Estimates, from a fitted model

# ML-estimated forbidden gap [eV]; ML-estimated elastic modulus [gigapascals]
Cd2ZnGe2O7: 3.74 82
GdMg2H7Pd: 1.50 99
Au2Bi3Se7Br: 0.78 39.8
Ba3Sn2BiIO11: 3.12 114
InAg1.75As5.75Se10.45La0.55: 1.37 38.0
K0.01Cs1.99CoCl4: 3.91 18.8
K3Ta2Se11: 1.66 22.7
CdGa2S3.8Se0.2: 3.34 61
YTe12: 0.31 39.4
KSb3(TeO6)2: 3.83 81
Zn0.26Ga0.7P0.74S0.3: 2.32 122
SrGa4As4Se: 1.33 83
Rb2SnI3O3: 2.27 22.0
KLiZn2O3: 3.50 100
Cs0.1Rb1.9MnF6: 3.63 22.4
V2Se3: 0.47 105
Pr3WS0.48Cl3O5.52: 3.16 111
LiDyW2O8: 4.35 110
SrPtIrO6: 0.53 99
LiGe2BO6: 5.58 133
Hf0.02Si0.98O2: 8.39 96
Li0.9Na0.1NbY0.0076O3: 3.75 157
Cu0.1Mg1.9ZnSb2: 0.78 53
C0.2O2Se0.8: 4.62 35.7
InSbS3: 1.68 44.5
YH7AgGa: 2.65 58
GdSbTe3AsAu2: 0.59 56
Pb2H11C5OI2Li: 2.42 16.3
Cs2SnBr3.6Cl2.4 (Fm-3m, cubic): 3.54 14.0
Nd2C0.03Hf1.97O7: 5.04 233
R-3m CaCrS2: 1.41 81
Ge2SiTe4: 0.80 31.4